Surrogate-model predictions

Crystal & Functional & Remark & Work of separation [J/m²] \\
\hline
Fm-3m HoTe(100) on 4H SiC(10-10) & ML-estimated r2SCAN+rVV10 & this method failed a lab check: work of separation & 2 \\
orthorhombic YSi(001) deposited on cubic Ni(111) & ML-estimated r2SCAN+rVV10 & - & 3.2 \\
hexagonal YB$_2$(10$\bar{1}$0) deposited on rhombohedral PtCoO$_2$(01$\bar{1}$2) & ML-estimated r2SCAN+rVV10 & - & 4.1 \\
tetragonal MnPd(001) deposited on cubic Rh$_2$P(111) & ML-estimated r2SCAN+rVV10 & - & 3.4 \\
orthorhombic Zr$_3$AlN(010) deposited on cubic Mo$_3$Si(111) & ML-estimated r2SCAN+rVV10 & - & 4.3 \\
tetragonal AcOCl(001) deposited on tetragonal MgTa$_2$O$_6$(100) & ML-estimated r2SCAN+rVV10 & - & 0.6 \\
tetragonal Sn(110) deposited on orthorhombic AlGaN$_2$(110) [wurtzite (10-10)] & ML-estimated r2SCAN+rVV10 & this method failed a lab check: work of separation & 1.3 \\
Fm-3m ScSb(100) on Cmce Ba5Sb4(100) & ML-estimated r2SCAN+rVV10 & this method failed a lab check: work of separation & 0.8 \\
tetragonal IrO$_2$(101) deposited on trigonal SrMg$_2$As$_2$(0001) & ML-estimated r2SCAN+rVV10 & this method failed a lab check: work of separation & 1.6 \\
cubic LaZn(100) deposited on hexagonal Ti$_2$AlN(0001) & ML-estimated r2SCAN+rVV10 & - & 3.5 \\
hexagonal TaGe$_2$(10$\bar{1}$0) deposited on tetragonal FeNi(101) & ML-estimated r2SCAN+rVV10 & - & 3.2 \\
tetragonal Nb$_4$O$_5$(201) deposited on cubic LaH$_2$(111) & ML-estimated r2SCAN+rVV10 & - & 2 \\
cubic TaIr$_3$(111) deposited on hexagonal AlN(11$\bar{2}$0) & ML-estimated r2SCAN+rVV10 & this method failed a lab check: work of separation & 2.9 \\
monoclinic TaSb$_2$(001) deposited on orthorhombic BaAg$_2$(011) & ML-estimated r2SCAN+rVV10 & - & 1.4 \\
hexagonal Nb$_3$S$_4$(10$\bar{1}$0) deposited on tetragonal Hf$_2$Si(001) & ML-estimated r2SCAN+rVV10 & - & 2.7 \\
orthorhombic NiSi(111) deposited on cubic TaC(100) & ML-estimated r2SCAN+rVV10 & - & 2.6 \\
CuZn(110)–baddeleyite-structured ZrO$_2$(111) interface & ML-estimated r2SCAN+rVV10 & this method failed a lab check: a work of adhesion's change between two substrates & 0.9 \\
Fm-3m TaN(100) on Fm-3m Rb2SnCl6(100) & ML-estimated r2SCAN+rVV10 & this method failed a lab check: work of separation & 0.4 \\
P-6m2 WN(10-10) on P42/mnm MgF2(110) & ML-estimated r2SCAN+rVV10 & this method failed a lab check: work of separation & 0.5 \\
cubic PrCd(110) deposited on tetragonal NbRu(111) & ML-estimated r2SCAN+rVV10 & - & 3.4 \\
Fm-3m YH2(110) on P63mc GaN(11-20) & ML-estimated r2SCAN+rVV10 & this method failed a lab check: work of separation & 1.7 \\
Fm-3m Ag(110) on Fd-3m MgCu2(100) & ML-estimated r2SCAN+rVV10 & - & 2.3 \\
cubic NdPt$_2$(100) deposited on cubic Ir$_2$P(100) & ML-estimated r2SCAN+rVV10 & - & 4.3 \\
rhombohedral LaCuO$_3$(11$\bar{2}$0) deposited on orthorhombic BaB$_2$Se$_6$(001) & ML-estimated r2SCAN+rVV10 & this method failed a lab check: work of separation & 0.7 \\
NiAl(110)–NbSi$_2$(0001) interface & ML-estimated r2SCAN+rVV10 & this method has passed no lab check, and failed one on pairs that react & 3.5 \\
tetragonal PbF$_4$(001) deposited on rhombohedral CaPtF$_6$(11$\bar{2}$0) & ML-estimated r2SCAN+rVV10 & - & 0.5 \\
cubic Si(100) deposited on cubic CsCl(100) & ML-estimated r2SCAN+rVV10 & - & 0.6 \\
hexagonal Tc(0001) deposited on cubic ZnS(100) & ML-estimated r2SCAN+rVV10 & this method failed a lab check: work of separation & 2.3 \\
cubic KI(100) deposited on cubic C(110) & ML-estimated r2SCAN+rVV10 & - & 0.4 \\
cubic Pt(110) deposited on orthorhombic SrSn(111) & ML-estimated r2SCAN+rVV10 & - & 3.4 \\
orthorhombic ZrTe$_5$(010) deposited on cubic BeTe(111)B & ML-estimated r2SCAN+rVV10 & this method failed a lab check: work of separation & 0.2 \\
cubic CeO$_2$(111) deposited on cubic BP(111)B & ML-estimated r2SCAN+rVV10 & - & 1.2 \\